- Ca2Au9Zn3 (C222, orthorhombic): ML-DFT-r2SCAN predicted band gap E_g 0.00 eV
- HfLiAs (Pbam, orthorhombic): ML-DFT-r2SCAN predicted band gap E_g 0.00 eV